Machine-learning estimates, not calculations

According to ML-r2SCAN+rVV10, Ta5B6 (010) (Cmmm) with a Ti2N (210) (P4_2/mnm) overlayer has a separation work of 4.8 J/m2.

According to ML-r2SCAN+rVV10, the SnO2 (110) (rutile type)–CuPd (110) interface (remark: this method failed a lab check: a work of adhesion's change between two substrates) has an ideal work of separation (W_sep) of 1.6 J/m2.

At the ML-r2SCAN+rVV10 level, Cu2SiSe3 (010) (Cc) with a TiTe2 (0001) (P-3m1) overlayer (remark: this method failed a lab check: work of separation) shows a separation work of 0.2 J/m2.

According to ML-r2SCAN+rVV10, Ba(110) on MoO3(100) (molybdite structure) (remark: this method failed a lab check: a work of adhesion's change between two substrates) has an ideal work of separation (W_sep) of 3.8 J/m2.

According to ML-r2SCAN+rVV10, Sc2O2S (0001) (P6_3/mmc) with a W2C (101) (Pbcn) overlayer (remark: this method failed a lab check: work of separation) has a separation work of 1.9 J/m2.

At the ML-r2SCAN+rVV10 level, Ag5SbS4 (110) (Cmc2_1) with a Ni2Si (101) (Pnma) overlayer (remark: this method failed a lab check: work of separation) shows a separation work of 1.9 J/m2.

At the ML-r2SCAN+rVV10 level, I4/mmm MoSi2(001) on P213 RuSi(100) (remark: this method failed a lab check: work of separation) shows a separation work of 4.2 J/m2.

According to ML-r2SCAN+rVV10, NiB (010) (Cmcm) with a NbB2 (10-11) (P6/mmm) overlayer has a separation work of 3.1 J/m2.

At the ML-r2SCAN+rVV10 level, Cu (100) (Fm-3m) with a Ti6O (0001) (P-31c) overlayer shows a separation work of 4.3 J/m2.

At the ML-r2SCAN+rVV10 level, Fm-3m PtIn2(111) on R-3c Ti2O3(0001) shows a separation work of 1.7 J/m2.

At the ML-r2SCAN+rVV10 level, ZnGeP2 (100) (I-42d) with a W2B (001) (I4/mcm) overlayer (remark: this method failed a lab check: work of separation) shows a separation work of 3.4 J/m2.

At the ML-r2SCAN+rVV10 level, PdCu3 (111) (Pm-3m) with a TiB2 (0001) (P6/mmm) overlayer shows a separation work of 4.6 J/m2.

According to ML-r2SCAN+rVV10, Y3Ge5 (001) (Fdd2) with an YGe3 (010) (Cmcm) overlayer has a separation work of 2 J/m2.

According to ML-r2SCAN+rVV10, the LaAlO3 (10−10) (rhombohedral perovskite type)–La (001) interface (remark: this method failed a lab check: a work of adhesion's change between two substrates) has an ideal work of separation (W_sep) of 1.3 J/m2.

At the ML-r2SCAN+rVV10 level, AlF3 (10-14) (R-3c) with a Mo3Si (100) (Pm-3n) overlayer (remark: this method failed a lab check: work of separation) shows a separation work of 0.7 J/m2.

At the ML-r2SCAN+rVV10 level, ZrO2 (101) (P4_2/nmc) with a Co2MnSn (111) (Fm-3m) overlayer (remark: this method failed a lab check: work of separation) shows a separation work of 1.9 J/m2.

At the ML-r2SCAN+rVV10 level, Pbcn V2C(010) on F-43m BeS(110) (remark: this method failed a lab check: work of separation) shows a separation work of 2.4 J/m2.

According to ML-r2SCAN+rVV10, Fm-3m AcH2(111) on Cmcm ZrSi2(021) has a separation work of 1.8 J/m2.

According to ML-r2SCAN+rVV10, Bi12GeO20 (100) (I23) with a Hf3Te2 (001) (I4/mmm) overlayer (remark: this method failed a lab check: work of separation) has a separation work of 0.3 J/m2.

At the ML-r2SCAN+rVV10 level, Pm-3m YMg(110) on Pnnm CrB4(101) shows a separation work of 3 J/m2.

According to ML-r2SCAN+rVV10, P42/mnm IrO2(110) on Pm-3m YPt3(100) has a separation work of 3.5 J/m2.

According to ML-r2SCAN+rVV10, Ba2BiSbO6 (01-12) (R-3) with a Mo (100) (Im-3m) overlayer (remark: this method failed a lab check: work of separation) has a separation work of 1.1 J/m2.

At the ML-r2SCAN+rVV10 level, Pm-3m CuAu3(100) on Fm-3m NdSb(100) shows a separation work of 1.8 J/m2.

According to ML-r2SCAN+rVV10, GdTaO4 (001) (P2/c) with a KF (100) (Fm-3m) overlayer has a separation work of 0.9 J/m2.